# Learned estimates of DFT results (not calculations)

[ML-r2SCAN] AlMg2SbO6 (space group R3, no. 146), temperature: 300 K: lattice thermal conductivity at a crystallite size of 100 nm = 8.3 W/mK
[ML-r2SCAN] Bi2NdO4I (space group P4/mmm, no. 123): Debye temperature from the mean phonon frequency = 455 K
[ML-r2SCAN] MgZrIrAl (space group P63cm): predicted band gap volume deformation potential = -0.98 eV
[ML-r2SCAN+rVV10 shifted to the HSE06 gap] PbLi2FrCl5 (space group P4/mmm, no. 123): theoretical maximum power conversion efficiency of a 0.5 μm thick solar cell from direct absorption = 0.0 %